{"formula": "TaAl3/O-terminated diamond (001) Schottky junction", "xc": "ML-r²SCAN with HSE06 band edges", "remark": "this method failed a lab check", "ΦBn [eV]": 3.11}
{"formula": "PtAl2 on AlP(001)", "xc": "ML-r²SCAN with HSE06 band edges", "remark": "this method failed a lab check", "ΦBn [eV]": 0.81}
{"formula": "TiB/diamond (111) Schottky junction", "xc": "ML-r²SCAN with HSE06 band edges", "remark": "this method failed a lab check", "ΦBn [eV]": 4.16}
{"formula": "HfH2/CdTe (001) Schottky junction", "xc": "ML-r²SCAN with HSE06 band edges", "remark": "this method failed a lab check", "ΦBn [eV]": 0.22}
{"formula": "Au5Sn/GaN (10-10) Schottky junction", "xc": "ML-r²SCAN with HSE06 band edges", "remark": "this method failed a lab check", "ΦBn [eV]": 1.04}
{"formula": "Hf5Si3/GaAs (110) Schottky junction", "xc": "ML-r²SCAN with HSE06 band edges", "remark": "this method failed a lab check", "ΦBn [eV]": 0.48}
{"formula": "RhPb2/6H-SiC (0001) Schottky junction", "xc": "ML-r²SCAN with HSE06 band edges", "remark": "this method failed a lab check", "ΦBn [eV]": 1.15}
{"formula": "ScSb/AlN (000-1) Schottky junction", "xc": "ML-r²SCAN with HSE06 band edges", "remark": "this method failed a lab check", "ΦBn [eV]": 2.10}